| compound | symmetry | system | theory | remark | result |
|---|---|---|---|---|---|
| Li₃Hf₉Nb₆Zn₆Mo₄C₂₀ | Imm2 | - | ML-r2SCAN, quasi-harmonic to first order | - | mean linear thermal expansion at 300 K by r2SCAN 6.6 10⁻⁶/K |
| SmZrF7 | P21 | (10-2) surface | ML-r2SCAN+D4 | 4f levels left out | ionization energy 9.78 eV |
| SrZr0.5Ti0.5O3/KTaO3 on Ba0.5Ca0.5Zr0.5Hf0.5O3(001) | - | - | an ML model of a dielectric-dependent hybrid + SOC | this method failed a lab check | electron barrier from the first layer into the second -0.72 eV |
| RhSn2 on ZnTe(001) | - | - | ML-r2SCAN | - | interface energy 0.83 J/m² |
| Pr₂CoNiSn₃Pd₃ | P4̄m2 | - | ML-r2SCAN | - | plasma frequency 3.20 eV |
| InGaP₂ (001)/BaGe interface | - | - | ML-r2SCAN with HSE06 band edges | this method failed a lab check | electron barrier 0.67 eV |
| C₁₅H₂₄Cl₂RuN₂₄O₈ | R3 | - | ML-r2SCAN+rVV10 | - | mean electron effective mass 18.2 m_e |
| InGaP₂ (001)/ZrMo₂ interface | - | - | ML-r2SCAN with HSE06 band edges | this method failed a lab check | electron barrier 0.69 eV |
| In₀.₁₂₅Ga₀.₈₇₅As₀.₈₁₂₅P₀.₁₈₇₅/GaAs₀.₆₂₅P₀.₁₂₅Sb₀.₂₅ heterostructure on a (001) GaAs substrate | - | - | ML-HSE06 + SOC | this method failed a lab check | electron barrier from the first layer into the second 0.14 eV |
| monolayer PtSe₂ in contact with Ru (0001) | - | - | ML-r2SCAN+rVV10 | - | unrelaxed work of separation 1.86 J/m² |
| In₀.₃₇₅Al₀.₄₃₇₅Ga₀.₁₈₇₅As/GaAs₁₋ₓSbₓ (x = 0.625) heterostructure on a (001) InP substrate | - | - | ML-HSE06 + SOC | this method failed a lab check | electron barrier from the first layer into the second 0.10 eV |
| a-HfO₂ covered by crystalline HfC | - | - | ML-r2SCAN | a learned potential made the glass; this method failed a lab check | effective work function 4.51 eV |
| a-HfO₂ covered by crystalline Ta₃V, with 2 interfacial O atoms per nm² | - | - | ML-r2SCAN | a learned potential made the glass | unrelaxed work of separation 3.32 J/m² |
| Zn₇Si₈S₈₅ glass | - | - | an ML model of a learned potential | - | density 2.02 g/cm³ |
| amorphous SiO₂/HfO₂ with a mixed-oxide dipole layer (50% Sr, 50% La) | - | - | ML-r2SCAN | a learned potential made the glass; this method failed a lab check; the HfO2 is largely crystalline | threshold shift -0.947 V |
| BaMnPtO₆ | P312 | - | ML-r2SCAN | without LO-TO splitting | highest zone-center phonon frequency 669 cm-1 |
| Y₃InTe₆ | Cmc2₁ | - | ML-r2SCAN+rVV10 | - | shear modulus 20.1 GPa |
| Hf₂CN | P4/mmm | - | ML-r2SCAN | - | mean linear thermal expansion at 300 K 6.0 ppm/K |
| calcium orthovanadate | P2₁/c | temperature: 300 K | ML-r2SCAN | - | isotopically pure lattice thermal conductivity 2.04 W/(m K) |
| Ga4Ti3O12 | C2/m | - | ML-r2SCAN | - | predicted band gap 2.84 eV |
| Ba₃Lu₂S₆(010) surface | Cmce | - | ML-r2SCAN | - | ionization energy 4.52 eV |
| Sc3In on c-BN(110) | - | - | ML-r2SCAN with HSE06 band edges | this method failed a lab check | electron barrier 3.24 eV |
| Ba₆AlS₂IBr₂ | Cmcm | - | ML-r2SCAN+rVV10 | - | plasma frequency 1.10 eV |
| 68.4SiO₂·26.3Ta₂O₅·5.3Y₂O₃ glass | - | - | ML-r2SCAN | a learned potential made the glass | formation energy -3.00 eV/atom |